Properties predicted by machine learning for possibly hypothetical materials:

Calculations on Pnma Sb2S3(100) on Pm-3m ZrRu(100), fit 3 with ML-r²SCAN+rVV10 (remark: this method failed a lab check) yield a work of separation of 3.21 J/m². With ML-r²SCAN+rVV10, we obtain for a RbCl(100) (Fm3̄m)/4H SiC(101̄0) junction (remark: this method failed a lab check) a work of separation of 0.54 J/m². Calculations on a MoO₃(100) (Pnma)/Ca₃GeO(121) (Imma) junction with ML-r²SCAN+rVV10 (remark: this method failed a lab check) yield a work of separation of 2.15 J/m². With ML-r²SCAN+rVV10, we obtain for a BaWO₄(001) (I4₁/a)/Pt(110) (Fm3̄m) junction (remark: this method failed a lab check) a work of separation of 1.23 J/m².